La2Ni4AlSi (space group Amm2) was studied in ML-r²SCAN, where its bulk modulus equals 97 GPa.